Learned estimates of DFT results for known or invented materials

- monolayer WS2 on ZrSiTe: ML-r2SCAN+rVV10 with HSE06 band edges (remark: this method failed a lab check) n-type Schottky barrier height 1.14 eV
- (0001)-oriented Cs2La2S3 surface in R-3m, No. 166: ML-DFT (r2SCAN) surface energy 0.11 J/m^2
- SrMg3Ge2 in Pmc21, interstitial Mg: ML-DD-RSH-CAM (remark: further charges may be stable) trap level Et − Ev (+/0) 0.34 eV
- (21-30)-oriented In3P4Sc surface in P6_3mc, No. 186: ML-r2SCAN+rVV10 surface energy 0.81 J/m^2